# A fitted model's guesses for materials that may not exist

Ca₁₁Al₁₄O₃₂ in C2, Cl(O), optimal growth conditions for forming the defect / ML-r²SCAN with HSE06 band edges (remark: further charges may be stable) / formation energy with Fermi level at valence band top (charge 0): 2.03 eV
scandium(III) selenide in C2/m, Cl(Se), optimal growth conditions for forming the defect / ML-r²SCAN with HSE06 band edges (remark: further charges may be stable) / formation energy with Fermi level at valence band top (charge 0): 0.33 eV
LaSi₂P₆ in Cmc2₁, As(P), optimal growth conditions for forming the defect / ML-r²SCAN with HSE06 band edges (remark: further charges may be stable) / formation energy with Fermi level at valence band top (charge 0): -0.03 eV
CdBeTe2 in I-42d, Co on Cd's site, in the growth that favours it most / ML-r²SCAN+rVV10 with HSE06 band edges (remark: further charges may be stable) / formation energy with Fermi level at valence band top (charge 0): 0.48 eV
GaAl₂N₃ in Cm, Mn(Ga), optimal growth conditions for forming the defect / ML-r²SCAN with HSE06 band edges (remark: further charges may be stable) / formation energy with Fermi level at valence band top (charge 0): 1.36 eV
ZnInYO₄ in Ia3̄, V(Zn), optimal growth conditions for forming the defect / ML-r²SCAN with HSE06 band edges (remark: further charges may be stable) / formation energy with Fermi level at valence band top (charge 0): 4.37 eV
PtSbPS₄ in C2/m, Sb(S), optimal growth conditions for forming the defect / ML-r²SCAN+rVV10 with HSE06 band edges (remark: further charges may be stable) / formation energy with Fermi level at valence band top (charge 0): 1.68 eV
zinc selenide in P6₃mc, Cr(Zn), optimal growth conditions for forming the defect / ML-r²SCAN with HSE06 band edges (remark: further charges may be stable) / formation energy with Fermi level at valence band top (charge 0): 0.81 eV
Zn2MoO4(TeO3) in P21, Cl on O's site, in the growth that favours it most / ML-r²SCAN with HSE06 band edges (remark: further charges may be stable) / formation energy with Fermi level at valence band top (charge 0): 1.88 eV
Sb₂Te₂S in C2/m, Te(Sb), optimal growth conditions for forming the defect / ML-r²SCAN+rVV10 with HSE06 band edges (remark: further charges may be stable) / formation energy with Fermi level at valence band top (charge 0): 0.74 eV
Cu2Al2TeS3 in C2, F on S's site, in the growth that favours it most / ML-r²SCAN with HSE06 band edges (remark: further charges may be stable) / formation energy with Fermi level at valence band top (charge 0): 2.55 eV
Zn3SeS2 in Fdd2, S on Se's site, in the growth that favours it most / ML-r²SCAN+rVV10 with HSE06 band edges (remark: further charges may be stable) / formation energy with Fermi level at valence band top (charge 0): 0.00 eV
YInO3 in R-3, Y on In's site, in the growth that favours it most / ML-r²SCAN with HSE06 band edges (remark: further charges may be stable) / formation energy with Fermi level at valence band top (charge 0): 0.13 eV
Al₆Ge₅ in R3̄c, C(Ge), optimal growth conditions for forming the defect / ML-r²SCAN with HSE06 band edges (remark: further charges may be stable) / formation energy with Fermi level at valence band top (charge 0): 1.97 eV
Li5TaO5 in C2/m, Zn on Li's site, in the growth that favours it most / ML-r²SCAN with HSE06 band edges (remark: further charges may be stable) / formation energy with Fermi level at valence band top (charge 0): 1.91 eV
Mg5CrS6 in C2/m, Cr on S's site, in the growth that favours it most / ML-r²SCAN+rVV10 with HSE06 band edges (remark: further charges may be stable) / formation energy with Fermi level at valence band top (charge 0): 2.85 eV
aluminum nitride in P6₃mc, Mg(Al), optimal growth conditions for forming the defect / ML-r²SCAN with HSE06 band edges (remark: further charges may be stable) / formation energy with Fermi level at valence band top (charge 0): 2.22 eV
MgMo₃S₄ in P1̄, O(S), optimal growth conditions for forming the defect / ML-r²SCAN with HSE06 band edges (remark: further charges may be stable) / formation energy with Fermi level at valence band top (charge 0): 1.19 eV
C₁₄H₁₉N₃ in P2₁, H(C), optimal growth conditions for forming the defect / ML-r²SCAN with HSE06 band edges (remark: further charges may be stable) / formation energy with Fermi level at valence band top (charge 0): 1.61 eV
MgZnAs₄ in P222₁, Mg(As), optimal growth conditions for forming the defect / ML-r²SCAN with HSE06 band edges (remark: further charges may be stable) / formation energy with Fermi level at valence band top (charge 0): 2.41 eV
tungsten disulfide in P6₃/mmc, Te(S), optimal growth conditions for forming the defect / ML-r²SCAN+rVV10 with HSE06 band edges (remark: further charges may be stable) / formation energy with Fermi level at valence band top (charge 0): 0.27 eV
dicalcium silicate in P2₁/c, Mn(Ca), optimal growth conditions for forming the defect / ML-r²SCAN with HSE06 band edges (remark: further charges may be stable) / formation energy with Fermi level at valence band top (charge 0): 0.71 eV
molybdenum trioxide in Pna2₁, Hᵢ, optimal growth conditions for forming the defect / ML-r²SCAN with HSE06 band edges (remark: further charges may be stable) / formation energy with Fermi level at valence band top (charge 0): 0.73 eV
gallium nitride in P6₃mc, Mg(Ga), optimal growth conditions for forming the defect / ML-r²SCAN with HSE06 band edges (remark: further charges may be stable) / formation energy with Fermi level at valence band top (charge 0): 2.07 eV